Properties predicted by machine learning for possibly hypothetical materials (not simulated directly)

Crystal; Symmetry; Case; Functional; Remark; Result
triclinic RuIr2O7 (ruthenium iridium oxide); P-1; -; ML-HSE06; -; predicted E_g 0.00 eV
hexagonal intermetallic Ag2CoAl3; P6_3/mmc; (10-10) face; ML-r2SCAN; -; γ_surf 1.25 J/m^2
AgMg(110) on LiYF4(112) (scheelite structure); -; -; ML-r2SCAN+rVV10; this method failed a lab check; work of separation 0.56 J/m^2
C6H16N2O6; P21; -; ML-r2SCAN; -; static dielectric constant κ 4.36
tri-α-PbO2-type zinc tantalate; -; point defect N(O); ML-r2SCAN with HSE06 band edges; further charges may be stable; transition level ε(+1/0) measured from the VBM 1.41 eV
monoclinic UCaVO(PO4)2; P2_1/c; (100) face, from the bulk band edges; ML-HSE06; -; valence band maximum below the vacuum level 5.46 eV
LaInO3/LaGa0.25Sc0.75O3, coherently strained to (001)-oriented SrTiO3; -; -; an ML model of a dielectric-dependent hybrid + spin-orbit coupling; this method failed a lab check; electron barrier from LaInO3 into LaGa0.25Sc0.75O3 1.23 eV
Li3TiMnAsRh4; R-3m; -; ML-r2SCAN; -; ΔE_f -0.58 eV atom⁻¹
triclinic BaMo(BO3)2; P-1; -; ML-r2SCAN+U; -; m_e* 3.5 m_0
rhombohedral Sc6VZn3O14 (scandium vanadium zinc oxide); R-3; -; ML-r2SCAN; -; ΔE_f -3.14 eV atom⁻¹
orthorhombic Ir2ZrGe (iridium zirconium germanide); Cmcm; (021) face; ML-r2SCAN; -; γ_surf 1.97 J/m^2
trigonal CaHg2Se2 (calcium mercury selenide); P-3m1; -; ML-r2SCAN; -; m_e* 0.100 m_0
tetragonal LaCeO2Cl2; P4mm; -; ML-r2SCAN+rVV10; -; m_e* 2.38 m_0
GaGeTe in bilayer form; -; -; ML-r2SCAN+rVV10; this method failed a lab check; work of separation 0.251 J/m^2
Al0.3125Ga0.6875N/ZnO on ZnO(0001); -; -; ML-HSE06 + spin-orbit coupling; this method failed a lab check; hole barrier from Al0.3125Ga0.6875N into ZnO -0.18 eV
amorphous gallium-germanium-arsenic-tellurium-selenium (10 at.% Ga, 21 at.% Ge, 11 at.% As, 33 at.% Te and 25 at.% Se); -; -; ML-HSE06; a learned potential made the glass; predicted E_g excluding tail states 1.59 eV